1. strontium calcium oxide (SrCa₇O₈) [I4/mcm], neutral point defect V_Sr, strontium chemical potential at its upper limit: ML-r²SCAN formation energy E_f 8.08 eV
2. N₂SZn [R3̄m], neutral point defect V_S, sulfur chemical potential at its upper limit: ML-r²SCAN formation energy E_f 0.58 eV
3. Cu3SbSe4 [P-43m], neutral Se vacancy, Se-rich: ML-r²SCAN formation energy E_f 1.19 eV
4. Er2Cu2In [P4/mbm], neutral Cu vacancy, Cu-rich: ML-r²SCAN formation energy E_f 0.74 eV
5. yttrium hafnium carbide (YHf₂C₄) [I4̄2d], neutral point defect V_C, carbon chemical potential at its upper limit: ML-r²SCAN formation energy E_f -0.34 eV
6. cesium iridium antimonide (CsIrSb) [I4/mmm], neutral point defect V_Cs, cesium chemical potential at its upper limit: ML-r2SCAN+rVV10 formation energy E_f 1.51 eV
7. YB22O34 [P-1], neutral O vacancy, O-rich: ML-r²SCAN formation energy E_f 5.43 eV
8. AsLi₁₈N₁₇Sn₉ [P3m1], neutral point defect V_N, nitrogen chemical potential at its upper limit: ML-r²SCAN formation energy E_f 1.78 eV